About these data: all values are estimated by a machine-learned model of the named method and are neither calculated nor measured. Some random noise has been added.

Method: surrogate hybrid DFT (HSE06); property: association energy for neutral defects (energy released on pairing); structure: B on Ge's site next to Ni on Si's site in zinc-blende SiGe (F-43m, an ordered alloy); value: -0.5 eV.
As for a vacant site bordered by two S in substitutional positions in diamond-cubic germanium after capturing one N atom in an interstitial position, the interstitial trapping energy (energy before capture minus energy after, neutral charge states throughout) with surrogate hybrid DFT (HSE06) comes out at 2.1 eV.
Entry for the complex formed when the Cu interstitial joins a monovacancy with two B substituted in its first shell in germanium (remark: all defects neutral): surrogate hybrid DFT (HSE06) interstitial-to-cluster binding energy = 3.04 eV.
System: the (C(i) + Cd(Hf)) complex in ordered Hf0.5Zr0.5O2 (Pc, #7, ordered alloy structure); functional: surrogate hybrid DFT (HSE06); binding energy (positive if they attract) (between neutral defects): 2.4 eV.
Going by surrogate hybrid DFT (HSE06), the pairing energy (neutral pair from neutral constituents, energy cost of separating the pair) for Sb incorporated on the Be sublattice paired with a S interstitial defect in wurtzite beryllium oxide (P63mc, no. 186) should be about 4.8 eV.
Checked the surrogate hybrid DFT (HSE06) binding energy (positive if they attract) (between neutral defects) for a defect pair of an O vacancy and a Pt dopant on a Sr site (VO–PtSr) in tetragonal O$_{3}$SrTi and got 1.97 eV.
Estimated binding energy Eb (neutral pair from neutral constituents, positive means attraction) for Cl on O's site next to interstitial Ru in α-Al2O3 (R-3c) (surrogate hybrid DFT (HSE06)): about -1.3 eV.
Note on a bismuth atom occupying a silicon lattice site paired with a strontium atom occupying a silicon lattice site in 3C-silicon carbide (F-43m): binding energy Eb for neutral defects (positive if bound) with surrogate hybrid DFT (HSE06) is 1.7 eV.
For the binding energy (positive if they attract) (between neutral defects) of a Te–Te defect pair (Te_O–Te_O) in wurtzite zinc oxide (P63mc, hexagonal), surrogate hybrid DFT (HSE06) yields -0.79 eV.
System: the defect in diamond cubic Si (Fd-3m) made by adding Zn at an interstitial site to a vacancy whose nearest neighbours include two Te; functional: surrogate hybrid DFT (HSE06); incremental binding energy (separate cluster and interstitial minus the combined complex, all neutral): 3.65 eV.
Surrogate DFT (r2SCAN) puts the interface segregation energy for substitutional Bi at the interface of Ge (001) with an overlayer of Pd₅In₃ (remark: an idealized interface) at about -1.84 eV.
When Sc₂O₃ (110) coated with Ba (110), with a sheet density of 2.9e14 S atoms per cm² at the boundary (remark: this method failed a lab check: a work of adhesion's change between two substrates) is treated with surrogate r2SCAN+rVV10, the relaxed interfacial work of separation is 1.06 J m⁻².
At the surrogate DFT (r2SCAN) level, the dopant segregation energy (best interface site relative to the semiconductor interior, negative if the interface is preferred) for the VGe₂ (CrSi2 type)/Si (110) interface with an interstitial Ta atom (remark: an idealized interface) is -2.78 eV.
For a system consisting of the defect in diamond-cubic Ge (Fd-3m) made by adding interstitial Ta to a vacancy decorated with four N on adjacent substitutional sites, the surrogate hybrid DFT (HSE06) capture energy (drop in energy on adding one neutral interstitial to the neutral cluster) is 3.9 eV.
The trap binding energy (last interstitial only, all species neutral, positive if trapped) obtained with surrogate hybrid DFT (HSE06) for an extra F atom between lattice sites trapped by the vacancy-centred Ge3V cluster in diamond cubic Si (Fd3̄m, No. 227) is 2.9 eV.
As for Re on Ge's site next to Re on Ge's site in diamond-cubic Ge (Fd-3m), the binding energy (positive if they attract) (between neutral defects) with surrogate hybrid DFT (HSE06) comes out at 1.6 eV.
For the binding energy (positive if they attract) (between neutral defects) of the Ta-F pair (Ta(Hf)–F(O)) in ordered Hf0.5Zr0.5O2 (Pc, No. 7, ordered alloy), surrogate hybrid DFT (HSE06) yields 0.7 eV.
